Machine-learning estimates, not calculations

## Pt(100) [Fm-3m]/Ni3S2(01-12) [R32]
estimated r²SCAN+rVV10 results
work of separation: 3.5 J/m²

## Cs2PtCl6(111) [Fm-3m]/MgPSe3(0001) [R-3]
estimated r²SCAN+rVV10 results
work of separation: 0.2 J/m²